A fitted model's guesses for possibly hypothetical materials (not calculations).

compound  symmetry  functional  electronic part of the polarisability (αel) [Å³ per formula unit]
Li5AuO4  I-4  ML-DFT-HSE06  11
Ga2Ca3O6  I4/mmm, no. 139  ML-DFT-HSE06  15